Output of a DFT surrogate for possibly hypothetical materials (not first-principles results).

CuHf$_{36}$Si$_{17}$C$_{18}$ (P-6m2, hexagonal), (10-13) face
functional: ML-BEEF-vdW, on RPBE's structures
BEEF-vdW fluorine adsorption energy E$_{ads}$: -2.51 eV